{"compound": "glassy potassium zirconium oxide (Zr/(K+Zr) = 0.26)", "method": "ML-DFT-r2SCAN", "remark": "a learned potential made the glass", "static dielectric constant": 11.3}
{"compound": "glassy aluminum hafnium tantalum yttrium oxide (Hf/(Al+Hf+Ta+Y) = 0.31, Ta/(Al+Hf+Ta+Y) = 0.29, Y/(Al+Hf+Ta+Y) = 0.08)", "method": "ML-DFT-r2SCAN", "remark": "a learned potential made the glass", "static dielectric constant": 15.6}